# Machine-learning estimates

formula & symmetry & case & method & remark & result \\
\hline
(001)-oriented monoclinic YTlGe$_2$Se$_6$ surface & P2$_1$, No. 4 & - & ML-r²SCAN+rVV10 & - & valence band maximum below the vacuum level 5.54 eV \\
MgCN$_2$ (01$\bar{1}$2) with a GaAs (100) overlayer & - & - & ML-r²SCAN+rVV10 & this method failed a lab check & ideal work of separation (W$_{sep}$) 0.50 J/m2 \\
amorphous Si$_{0.44}$B$_{0.39}$Ge$_{0.17}$O$_{1.8}$ & - & - & ML-r²SCAN+rVV10 & a learned potential made the glass & density (d) 2.35 g/cc \\
PbNb/amorphous ZrO$_2$ gate stack & - & - & ML-DFT (r2SCAN) & a learned potential made the glass; this method failed a lab check & EWF 4.23 eV \\
GaAs (111)A with a Li$_2$Te (111) overlayer, lattice match 2 & - & - & ML-r²SCAN+rVV10 & this method failed a lab check & ideal work of separation (W$_{sep}$) 0.60 J/m2 \\
(210)-oriented cubic SrZn$_{26}$O$_{27}$ surface & F$\bar{4}$3m, No. 216 & - & ML-DFT (r2SCAN) & - & valence band maximum below the vacuum level 5.39 eV \\
amorphous Y$_{0.51}$Si$_{0.38}$La$_{0.11}$O$_{1.69}$ & - & - & an ML model of a learned potential & - & mass per unit volume 4.41 g/cc \\
monoclinic C$_6$H$_{16}$I$_2$N$_2$Pd & C2/c, No. 15 & - & ML-r²SCAN+rVV10 & - & m$_h$ 5.6 m0 \\
AlSb/In$_{0.0625}$Al$_{0.4375}$Ga$_{0.5}$As$_{0.3125}$P$_{0.6875}$ heterojunction, strained to GaAs (110) & - & - & ML-HSE06 with spin–orbit coupling & this method failed a lab check & VBM of AlSb relative to In$_{0.0625}$Al$_{0.4375}$Ga$_{0.5}$As$_{0.3125}$P$_{0.6875}$ 1.22 eV \\
(010)-oriented monoclinic BeLi$_2$SiSe$_4$ surface & Pc, No. 7 & - & ML-DFT (r2SCAN) & - & surface energy per unit area 0.32 J/m2 \\
AgMg2InTe4 & Cm & - & ML-r²SCAN and r²SCAN+rVV10 & - & static dielectric constant ε$_0$ 9.7 \\
amorphous Zr$_{0.45}$La$_{0.32}$Mg$_{0.23}$O$_{1.61}$ & - & - & ML-r²SCAN+rVV10 & a learned potential made the glass & formation energy per atom (E$_{form}$) -3.56 eV per atom \\
cubic SnTe$_2$ & Pa$\bar{3}$, No. 205 & - & ML-hybrid DFT (HSE06) & - & estimated E$_{gap}$ 0.00 eV \\
orthorhombic perovskite InPrO$_3$ & - & substitutional Zr on the In site & ML-hybrid DFT (HSE06) & further charges may be stable; 4f levels left out & (+1/0) charge transition level above the VBM 4.32 eV \\
two-layer LiS$_2$NH$_2$Cl & - & - & ML-r²SCAN+rVV10 & this method failed a lab check & work of adhesion (W$_{ad}$) 0.366 J/m2 \\
trigonal V$_2$AlBa$_2$F$_{11}$ & P3$_2$, No. 145 & - & ML-r²SCAN+U and HSE06 & - & high-frequency relative permittivity 2.26 \\
TiTa2 & P-3m1 & (01-11) surface & ML-r²SCAN+rVV10 & - & vacuum work function 4.71 eV \\
P63/mmc Co(10-10) on I-42d CuAlS2(101) & - & - & ML-r²SCAN+rVV10 with HSE06 band edges & this method failed a lab check & electron injection barrier 1.73 eV \\
cubic In$_4$CdSrSe$_4$S$_4$ & F$\bar{4}$3m, No. 216 & - & ML-DFT (r2SCAN) & - & ε$_∞$ (r2SCAN) 6.90 \\
orthorhombic CuLa & Cmcm, No. 63 & - & ML-DFT (r2SCAN) & - & bulk resistivity at room temperature 53 uOhm cm \\
(120)-oriented orthorhombic NiZn$_{12}$Mn$_3$ surface & Pmm2, No. 25 & - & ML-DFT (r2SCAN) & - & vacuum work function 4.38 eV \\
ZnP6ON10 & C2/m & - & ML-r²SCAN+rVV10 & - & bulk modulus K 165 GPa \\
BaSrAg2Te2F2 & P4mm & interstitial H, in the growth that favours it most & ML-r²SCAN with HSE06 band edges & further charges may be stable & formation energy with the Fermi level at midgap 2.09 eV \\
largely disordered IrRu/amorphous ZrO$_2$ gate stack, with 7 O/nm² at the interface & - & - & ML-DFT (r2SCAN) & a learned potential made the glass & rigid work of separation 1.85 J/m2 \\